Surrogate-model predictions

orthorhombic SrZrO3 (001)/TiCoSb (110) stack | estimated r2SCAN+rVV10 | separation work 2.18 J m-2
RuB2 (001)/CaCd2Sb2 (01-11) stack | estimated r2SCAN+rVV10 (remark: this method failed a lab check: work of separation) | separation work 2.09 J m-2
YSe (100)/MoSi2 (001) stack | estimated r2SCAN+rVV10 | separation work 1.88 J m-2
KPrO2 (0001)/hexagonal ZnS (10-10) [4H polytype] stack | estimated r2SCAN+rVV10 | separation work 0.59 J m-2
SiO2 (001) (I-42d)/Sr3GeO (010) stack | estimated r2SCAN+rVV10 | separation work 3.34 J m-2
P42/mnm SnO2(100) on P42/mnm FeF2(001) | estimated r2SCAN+rVV10 | separation work 1.26 J m-2
Fm-3m Al(111) on Fm-3m KF(100) | estimated r2SCAN+rVV10 (remark: this method failed a lab check: work of separation) | separation work 0.32 J m-2
P42/nmc Nb4O5(100) on Pnma SrNbO3(100) | estimated r2SCAN+rVV10 | separation work 2.67 J m-2
VNi3 (001)/Rb2O (111) stack | estimated r2SCAN+rVV10 (remark: this method failed a lab check: work of separation) | separation work 0.59 J m-2
ZrS (001)/Zr9S2 (001) stack | estimated r2SCAN+rVV10 | separation work 1.88 J m-2
SbI3 (01-12)/Ba2ZrO4 (110) stack | estimated r2SCAN+rVV10 | separation work 0.64 J m-2
ZrTe (10-10)/VRh3 (100) stack | estimated r2SCAN+rVV10 | separation work 2.33 J m-2